Surrogate-model predictions

According to ML-r2SCAN+rVV10, P42/mnm TiO2(100) on C2/c SnNb2O6(001) has a work of separation of 0.6 J/m2.
At the ML-r2SCAN+rVV10 level, Fd-3m Fe3O4(110) on P63/mmc Zr3Al3C5(0001) shows a work of separation of 2.7 J/m2.
According to ML-r2SCAN+rVV10, a tetragonal Nb5Ge3(110)/NaCl-type InTe(110) stack has a work of separation of 2.3 J/m2.
According to ML-r2SCAN+rVV10, Re(0001) on YAlO3(010) (orthorhombic perovskite structure) (remark: this method failed a lab check: a work of adhesion's change between two substrates) has a work of separation of 2 J/m2.